Machine-learning estimates, not calculations

alpha-Al2O3 in R-3c, Ca on Al's site next to P on O's site
functional: ML-HSE06
binding energy (positive if they attract) (Fermi level at mid-gap): -0.15 eV

4H-silicon carbide, Se_Si-N_i pair
functional: ML-estimated HSE06
remark: shallow levels aren't counted
transition level above valence band (+2/+1): 0.43 eV

monoclinic hafnium oxide in P2_1/c, Ag_Hf-Y_Hf pair
functional: ML-estimated HSE06
remark: shallow levels aren't counted
transition level above valence band (-1/-2): 1.25 eV

α-gallium nitride, K_Ga-Mn_Ga pair
functional: ML-HSE06
remark: shallow levels aren't counted
transition level above valence band (+1/0): 0.68 eV